# Estimates from a network trained on simulations

Calculations on Ca(111) on CoSi(110) (FeSi structure) with ML-r2SCAN+rVV10 (remark: this method failed a lab check) yield a work of separation (WoS) of 2.4 J/m2. Calculations on Na(110) on SnO2(101) (rutile structure) with ML-r2SCAN+rVV10 (remark: this method failed a lab check) yield a work of separation (WoS) of 2.0 J/m2. With ML-r2SCAN+rVV10, we obtain for Al(111) on Sc2Si2O7(110) (thortveitite structure) (remark: this method failed a lab check) a work of separation (WoS) of 0.7 J/m2. Calculations on Ni(001) on Y2SiO5(001) (X2 oxyorthosilicate structure) with ML-r2SCAN+rVV10 (remark: this method failed a lab check) yield a work of separation (WoS) of 1.3 J/m2. With ML-r2SCAN+rVV10, we obtain for Na(110) on Hf-terminated SrHfO3(101) (orthorhombic perovskite structure) (remark: this method failed a lab check) a work of separation (WoS) of 0.8 J/m2. Calculations on Sb(0001) on O-terminated PdCoO2(0001) (delafossite structure) with ML-r2SCAN+rVV10 (remark: this method failed a lab check) yield a work of separation (WoS) of 1.5 J/m2. With ML-r2SCAN+rVV10, we obtain for Ni(111) on LaScO3(001) (orthorhombic perovskite structure) (remark: this method failed a lab check) a work of separation (WoS) of 1.6 J/m2. With ML-r2SCAN+rVV10, we obtain for Au(111) on GeO2(100) (rutile structure) (remark: this method failed a lab check) a work of separation (WoS) of 0.4 J/m2.